Surrogate-model predictions:

With ML-r2SCAN+rVV10, we obtain for amorphous Si0.58Ta0.31Lu0.11O2.1 (remark: a learned potential made the glass) a density of 4.60 g/cm³.
Calculations on a neutral V vacancy in GdVO4 (space group I41/a) (V-rich) with ML-r²SCAN yield a formation energy of 13.27 eV.